# Neural-network predictions for possibly hypothetical materials

Formula	Symmetry	Functional	Predicted electronic band gap [eV]
ZnMn2O3	P21	ML-hybrid DFT (HSE06)	1.88
GaNb2S4	P-3m1	ML-HSE06 with spin-orbit coupling	0.00